Surrogate-model predictions

4H-SiC (P63mc), vanadium (V, which isn't a vacancy) on Si's site next to Zn on C's site | ML-predicted HSE06 hybrid DFT (remark: shallow levels aren't counted) | transition level above valence band (+2/+1): 0.14 eV
HfO2 (Pca21), C on O's site next to W on Hf's site | estimated HSE06 hybrid DFT (remark: shallow levels aren't counted) | transition level above valence band (+6/+4): 2.37 eV